Approximate values from a learned model for possibly hypothetical materials:

ML-r²SCAN gives As3C2Hf3 (12-32) (space group No. 155) a surface energy of 0.95 J/m². ML-r²SCAN gives AlMn3V2 (space group No. 164) a shear modulus of 84 GPa. ML-r²SCAN+U gives BiFeO6SrTi (1 1 0) (space group No. 26) a surface energy of 1.04 J/m². ML-r²SCAN+rVV10 predicts that amorphous Si66B26Li8 oxide (remark: a learned potential made the glass) has a density of 2.13 g/cm³. ML-r²SCAN with hybrid band edges gives the a-InTbO3/1L-MoSe2 interface (remark: a learned potential made the glass; this method failed a lab check; 4f levels left out) an electron barrier of 0.79 eV. an ML model of a dielectric-dependent hybrid + SOC gives K0.5Ag0.5Nb0.75Sb0.25O3/PbHfO3, strained to PbZrO3 (001) (remark: this method failed a lab check) an electron barrier from the first layer into the second of 1.16 eV. ML-r²SCAN+rVV10 predicts that ordered Rb2Hf0.5Ti0.5Te5 (1 1 0) (space group No. 36) has a surface energy of 0.25 J/m². ML-RPBE gives the (31-1) surface of Hf2Sc6Ge2Ru4Pt (space group C2/m) an adsorption energy of N by RPBE of -1.87 eV. ML-r²SCAN predicts that O2SrZn (space group No. 62) has a mean linear thermal expansion at 300 K of 11.7 ppm/K. ML-r²SCAN predicts that CaGaIn3 (1 1 -3) (space group No. 12) has a work function of 3.86 eV. ML-r²SCAN predicts that Ga2GeMgP4 (space group No. 121) has a mean lattice thermal conductivity with one isotope of each element at 300 K by the Boltzmann equation in r2SCAN of 35 W/(m K). ML-r²SCAN+rVV10 predicts that K2Mo2O7 (2 1 0) (space group No. 64) has an ionization potential of 7.17 eV. ML-r²SCAN, quasi-harmonic to first order gives Ba7O8SiSn7 (space group No. 143) a mean linear thermal expansion at 300 K by r2SCAN of 13.1 10⁻⁶/K. ML-r²SCAN gives Ba4Pt2Rh (space group No. 11) a predicted band gap of 0.00 eV. ML-r²SCAN gives amorphous Ge45Sb12Te12Se31 (remark: a learned potential made the glass) a static dielectric constant of 25.8. ML-HSE06 + SOC gives AlAs0.75Sb0.25/GaAs0.0625Sb0.9375, strained to InAs (001) (remark: this method failed a lab check) a hole barrier from the first layer into the second of -0.65 eV. ML-r²SCAN gives Ge5Li5Tb2Y3 (space group No. 12) a plasma frequency of 1.04 eV. ML-r²SCAN and r²SCAN+rVV10 predicts that FrMgI3 (space group P63/mmc) has a static dielectric constant of 7.9. ML-r²SCAN+U gives FeNa2O4Rh (space group No. 10) a mean electron effective mass of 4.9 electron masses. ML-HSE gives potassium on the barium site (KBa) in ordered Ba0.25Sr0.75Cl2 (space group No. 221) (remark: further charges may be stable) a transition level above valence band (0/-1) of 0.72 eV. ML-r²SCAN gives an isolated Mg solute atom in Hf (space group No. 194) a heat of solution from its element of 0.38 eV. ML-HSE06 on a learned potential's paths gives Mg_i diffusion in MgO3Ti (space group No. 148) (ion charge: 2, path: the easiest) a migration barrier of 2.13 eV. ML-r²SCAN gives BaO8SiV2 (space group No. 147) a hole mass of 2.89 m_e. ML-r²SCAN with HSE06 band edges predicts that the TiSb–AlGaN2(000-1) interface (remark: this method failed a lab check) has an electron barrier of 1.09 eV. ML-r²SCAN gives Bi2Ni3O6 (space group No. 58) a bulk modulus of 86 GPa. ML-r²SCAN predicts that amorphous Mg45Al30Ta25 oxide (remark: a learned potential made the glass) has a static dielectric constant of 12.3. ML-GGA-PBEsol predicts that C4Li2PRe2 (space group No. 189) has a formation energy of -0.10 eV per atom. ML-r²SCAN predicts that amorphous Zr19Si52H29 (ρ = 2.330 g/cm³) (remark: a learned potential made the glass) has a static dielectric constant of 17.6. ML-RPBE gives AgAs2O6 (1 0 -2) (space group No. 15) an adsorption energy of OH by RPBE of 1.68 eV. ML-r²SCAN+rVV10 predicts that AlAsBaO (space group No. 63) has a hole mass of 0.52 m_e. ML-RPBE predicts that CrFeSb2 (01-11) (space group No. 164) has an adsorption energy of N by RPBE of 0.69 eV. ML-r²SCAN+rVV10 predicts that amorphous 78Ta2O5·11Bi2O3·6B2O3·5Y2O3 (remark: a learned potential made the glass) has a density of 7.42 g/cm³.